{"formula": "NaTl2FeF6", "sg": "Fm-3m", "xc": "ML-hybrid DFT (HSE06)", "predicted band gap [eV]": 4.13}
{"formula": "C9H11FAg2Si3", "sg": "P-1", "xc": "ML-hybrid DFT (HSE06)", "predicted band gap [eV]": 3.83}